Estimated by a model fitted to DFT

## rutile GeO2 (P42/mnm), single Cl interstitial adjacent to Ba on the Ge sublattice
ML-estimated HSE06 results
remark: shallow levels aren't counted
transition level below conduction band (+1/0): 2.67 eV

## α-Al2O3 (R-3c), Sn replacing an Al atom next to a H_i interstitial
estimated HSE06 results
remark: shallow levels aren't counted
energy of the +2/0 transition below the conduction band bottom: 3.66 eV

## 4H-SiC, As_Si-Ti_C complex
ML-predicted HSE06 results
remark: shallow levels aren't counted
transition level below conduction band (+3/+2): 3.12 eV